Predictions of a model fitted to DFT for real and hypothetical materials.

With ML-r2SCAN+rVV10, we obtain for TaN (110)/single-layer WSSe (S side down) an unrelaxed separation energy per unit area of 1.47 J/m2.
Calculations on Cs vacancy diffusion in cubic cesium mercury fluoride CsHgF₃ [Pm-3m] (ion charge: 1, path: the easiest) with ML-HSE06 on a learned potential's paths yield a migration barrier of 1.20 eV.
Calculations on the Fe_Cu defect in tetragonal AgCuCdSiTe₄ [I-4] (under the most favorable growth conditions for the defect) with ML-r2SCAN+rVV10 with HSE06 band edges (remark: further charges may be stable) yield a defect formation energy at mid-gap of 0.94 eV.
Calculations on the (100) facet of tetragonal Li₂CuPTe₄ [I-4] with ML-DFT-r2SCAN yield a specific surface energy of 0.28 J/m2.
Calculations on a dilute solid solution of oxygen in monoclinic Sn [C2/m] with ML-r2SCAN+rVV10 yield a heat of solution with respect to the pure elemental solute of -0.72 eV.
With ML-r2SCAN+rVV10 with HSE06 band edges, we obtain for Rh(111) on CdF2(111) (fluorite structure) a Schottky barrier to the conduction band of 0.84 eV.
With ML-DFT-HSE06, we obtain for K6ZnSe4 [P63mc] a predicted VBM–CBM gap of 2.64 eV.
With ML-r2SCAN with HSE06 band edges, we obtain for the Al_Mg defect in orthorhombic magnesium aluminum telluride MgAl₂Te₄ [Pnma] (under the most favorable growth conditions for the defect) (remark: further charges may be stable) a defect formation energy at mid-gap of 0.09 eV.
With ML-r2SCAN+rVV10 with HSE06 band edges, we obtain for Pbcm CaNb2O4(100) on P63/mmc InSe(0001) a valence band offset E_v(CaNb₂O₄) − E_v(InSe) of 0.79 eV.
Calculations on rhombohedral potassium scandium telluride K₃Sc₄Te₈ [R-3m] with ML-r2SCAN+rVV10 yield a K_0 of 31.2 GPa.
Calculations on the CoSi (100)/AlP (100) interface with ML-r2SCAN+rVV10 with HSE06 band edges (remark: this method failed a lab check) yield a Schottky barrier to the conduction band of 1.03 eV.
With ML-DFT-r2SCAN, we obtain for SrLa6Ga9Cu14Au4 [Pmmn] a formation energy from the elements of -0.47 eV/atom.